Machine-learning estimates, not calculations

MoC(10-10) grown on As2S3(010) was studied in ML-predicted r2SCAN+rVV10 (remark: this method failed a lab check: work of separation), where its ideal work of separation (W_sep) equals 1.1 J/m2.
Within ML-predicted r2SCAN+rVV10, Cr(110) on top of ZnAl2O4(001) (remark: this method failed a lab check: a work of adhesion's change between two substrates) is found to have a separation work of 1.6 J/m2.
Within ML-predicted r2SCAN+rVV10, Pm-3m VTc(110) on Cmmm Ta5B6(010) is found to have an ideal work of separation (W_sep) of 6.3 J/m2.
FeB(110) grown on Al(100) was studied in ML-predicted r2SCAN+rVV10, where its ideal work of separation (W_sep) equals 2.7 J/m2.
Within ML-predicted r2SCAN+rVV10, ZrB2(10-11) grown on K2O(111) (remark: this method failed a lab check: work of separation) is found to have an ideal work of separation (W_sep) of 0.6 J/m2.
Within ML-predicted r2SCAN+rVV10, LaPd3(110) grown on Y2C3(110) is found to have an ideal work of separation (W_sep) of 3.2 J/m2.
V(110) on W5Si3(101) (W5Si3 structure) was studied in ML-predicted r2SCAN+rVV10 (remark: this method has passed no lab check, and failed one on pairs that react), where its separation work equals 5.1 J/m2.
Within ML-predicted r2SCAN+rVV10, NiSi(001) grown on MoP2(111) is found to have an ideal work of separation (W_sep) of 2.7 J/m2.
Fd-3m PrPt2(110) on Pm-3m TmTl(100) was studied in ML-predicted r2SCAN+rVV10, where its ideal work of separation (W_sep) equals 3.5 J/m2.
LiRhO2(10-14) grown on rhombohedral InSe(0001) was studied in ML-predicted r2SCAN+rVV10, where its ideal work of separation (W_sep) equals 0.6 J/m2.
Within ML-predicted r2SCAN+rVV10, Cmcm NiB(110) on Pm-3m Pd3Sn(110) is found to have an ideal work of separation (W_sep) of 4.4 J/m2.
Within ML-predicted r2SCAN+rVV10, Ag2BaS2(0001) grown on Sm2O2S(0001) is found to have an ideal work of separation (W_sep) of 0.6 J/m2.
MgAu(111) grown on Ta(110) was studied in ML-predicted r2SCAN+rVV10, where its ideal work of separation (W_sep) equals 3.2 J/m2.
Within ML-predicted r2SCAN+rVV10, TiN(100) grown on In2Ge2O7(110) (remark: this method failed a lab check: work of separation) is found to have an ideal work of separation (W_sep) of 1.8 J/m2.
Co2B(101) grown on MoP(10-11) was studied in ML-predicted r2SCAN+rVV10, where its ideal work of separation (W_sep) equals 3.9 J/m2.
Within ML-predicted r2SCAN+rVV10, Ca(001) on Ta2C(0001) (anti-CdI2 structure) (remark: this method has passed no lab check, and failed one on pairs that react) is found to have a separation work of 2.1 J/m2.
MoSe2(0001) grown on CsO(010) was studied in ML-predicted r2SCAN+rVV10, where its ideal work of separation (W_sep) equals 0.4 J/m2.
Within ML-predicted r2SCAN+rVV10, TiB(101) grown on Pt2Si3(10-10) is found to have an ideal work of separation (W_sep) of 4.2 J/m2.
Pm-3m ScPd3(100) on Fm-3m CaF2(111) was studied in ML-predicted r2SCAN+rVV10 (remark: this method failed a lab check: work of separation), where its ideal work of separation (W_sep) equals 0.8 J/m2.
Within ML-predicted r2SCAN+rVV10, Fd-3m SrPd2(100) on Pm-3m SrTl(100) is found to have an ideal work of separation (W_sep) of 2.1 J/m2.
Within ML-predicted r2SCAN+rVV10, Os(10-10) grown on TaN(10-10) (P-6m2) is found to have an ideal work of separation (W_sep) of 3.3 J/m2.
Within ML-predicted r2SCAN+rVV10, LaYO3(110) grown on CsAu(110) is found to have an ideal work of separation (W_sep) of 0.7 J/m2.
Ir2Si(010) grown on cubic ZnS(110) was studied in ML-predicted r2SCAN+rVV10 (remark: this method failed a lab check: work of separation), where its ideal work of separation (W_sep) equals 1.4 J/m2.
Within ML-predicted r2SCAN+rVV10, ScB2(11-20) grown on tetragonal MoO2(100) is found to have an ideal work of separation (W_sep) of 2.7 J/m2.
Within ML-predicted r2SCAN+rVV10, NbRh3(110) grown on Li2AgSb(110) (remark: this method failed a lab check: work of separation) is found to have an ideal work of separation (W_sep) of 2.7 J/m2.
Within ML-predicted r2SCAN+rVV10, Ga(010) on O-ended PdCoO2(0001) (delafossite structure) (remark: this method has passed no lab check, and failed one on pairs that react) is found to have a separation work of 3.2 J/m2.
Within ML-predicted r2SCAN+rVV10, Li(100) grown on KCl(100) (remark: this method failed a lab check: work of separation) is found to have an ideal work of separation (W_sep) of 0.2 J/m2.
Within ML-predicted r2SCAN+rVV10, P42/nmc HfO2(100) on P212121 GeF2(101) is found to have an ideal work of separation (W_sep) of 1.5 J/m2.
Cu(111) grown on TiB(001) was studied in ML-predicted r2SCAN+rVV10, where its ideal work of separation (W_sep) equals 3.6 J/m2.
bcc W(111) grown on RbTmO2(0001) was studied in ML-predicted r2SCAN+rVV10 (remark: this method failed a lab check: work of separation), where its ideal work of separation (W_sep) equals 0.4 J/m2.
Within ML-predicted r2SCAN+rVV10, XeF3(10-1) grown on BaSe3(100) is found to have an ideal work of separation (W_sep) of 1.5 J/m2.
Within ML-predicted r2SCAN+rVV10, Fm-3m TbAs(100) on Pnma Cr3C2(001) is found to have an ideal work of separation (W_sep) of 2.5 J/m2.